At the ML-r²SCAN+U shifted to the HSE06 gap level, Na4CeNp2TcI16 [Cm] shows an onset of direct absorption at 10 per μm of 3.26 eV.
According to ML-r²SCAN shifted to the HSE06 gap, O12Rb4Si3Th2 [#167] has an onset of direct absorption at 10 per μm of 7.17 eV.